Surrogate-model predictions

formula, space group, system, method, migration barrier [eV]
AlAs, -, "Pdᵢ migration, charge state 0", surrogate HSE06, 0.49
θ-Al₂O₃, -, "Snᵢ migration, charge state +2", ML-estimated r2SCAN, 1.17
ZrO2, P21/c, "Zn migration by the interstitial mechanism, monoclinic, charge 0", estimated HSE06, 2.2
zircon-type ZrSiO₄, -, "interstitial vanadium diffusion, charge state +3", estimated r2SCAN, 0.59
GaAs, F-43m, "Cu migration by the interstitial mechanism, zinc-blende, charge 0", estimated HSE06, 0.33
garnet Y₃Al₅O₁₂, -, "Geᵢ migration, charge state 0", estimated HSE06, 0.53
polar orthorhombic HfO₂, -, "Sᵢ migration, charge state 0", surrogate r2SCAN, 0.95
rhombohedral LaAlO₃, -, "Brᵢ migration, charge state -1", ML-estimated HSE06, 1.23
diamond-cubic C, -, "Luᵢ migration, charge state +3", surrogate r2SCAN, 2.85
Ag, -, V_Ag-mediated Nb_Ag diffusion, surrogate r2SCAN, 0.64
ZnTe, -, "Coᵢ migration, charge state -1", ML-predicted r2SCAN, 0.58
Au, Fm-3m, "Ag migration by the vacancy mechanism, fcc, on Au's site, paired with a vacancy of Au", ML-estimated r2SCAN, 0.85
hexagonal La₂O₃, -, "Pdᵢ migration, charge state +2", ML-estimated r2SCAN, 1.11
rhombohedral LiTaO₃, -, "Geᵢ migration, charge state 0", ML-HSE06, 0.81
4H-SiC, -, "Feᵢ migration, charge state +1", ML-estimated r2SCAN, 2.35
WSe2, P63/mmc, "Pt migration by the interstitial mechanism, bulk 2H, charge +2", estimated r2SCAN, 1.31